These calculated values have been blurred a little, so none is exact.

Method: approximate r²SCAN; property: unrelaxed work of separation; structure: Nb3Lu deposited on alumina (remark: a learned potential made the glass); value: 3.75 J/m².
The electron barrier from the first layer into the second for the interface of Sr0.5Pb0.5ZrO3 with BiLuO3 on a (001) BiLuO3 substrate (remark: this method failed a lab check: barrier for electrons), according to approximate dielectric-dependent hybrid + SOC, is -0.49 eV.
The lowest energy found relative to the nearest pair (charge -2, 4.89 Å apart) for a nitrogen substitutional on oxygen next to a lanthanum substitutional on hafnium in zircon-type hafnium(IV) silicate, according to approximate r²SCAN, is -0.4 eV.
For the migration barrier (in all three dimensions) of interstitial helium (He_i) diffusion in elemental silicon (net charge 0), approximate r²SCAN yields about 0.65 eV.
The approximate r²SCAN result for the segregation energy at the deepest site of Zr-doped Ru at 850 K is about -1.1 eV.
The table lists the approximate r²SCAN migration barrier (within the (1 0 0) plane) for oxygen-vacancy-assisted migration of oxygen-site fluorine in monoclinic zirconium(IV) oxide (P2_1/c, No. 14, singly positive) as 2.62 eV.
